Learned estimates of DFT results for materials that may not exist (not simulated directly).

crystalline Ta3ZrN4/a-ZrO2 gate stack, interfacial oxygen 2 nm⁻²
functional: ML-DFT (r2SCAN)
remark: a learned potential made the glass; this method failed a lab check
Φ_m,eff: 3.98 eV

Ca3W on amorphous ZrO2 with 7 O/nm² between them
functional: ML-DFT (r2SCAN)
remark: a learned potential made the glass; this method failed a lab check
Φ_m,eff: 3.51 eV

PdSb/a-ZrO2 gate stack, interfacial oxygen 7 nm⁻²
functional: ML-DFT (r2SCAN)
remark: a learned potential made the glass; this method failed a lab check
Φ_m,eff: 5.44 eV

crystalline TaZrN2/a-HfO2 gate stack
functional: ML-DFT (r2SCAN)
remark: a learned potential made the glass; this method failed a lab check
Φ_m,eff: 4.29 eV

largely disordered Y3Ca on amorphous HfSiO4
functional: ML-DFT (r2SCAN)
remark: a learned potential made the glass; this method failed a lab check
Φ_m,eff: 3.59 eV

crystalline SnTaN2/a-Al2O3 gate stack, interfacial oxygen 2 nm⁻²
functional: ML-DFT (r2SCAN)
remark: a learned potential made the glass; this method failed a lab check
Φ_m,eff: 4.47 eV

WY/a-ZrO2 gate stack
functional: ML-DFT (r2SCAN)
remark: a learned potential made the glass; this method failed a lab check
Φ_m,eff: 3.55 eV

Sb3V/a-HfSiO4 gate stack
functional: ML-DFT (r2SCAN)
remark: a learned potential made the glass; this method failed a lab check
Φ_m,eff: 4.67 eV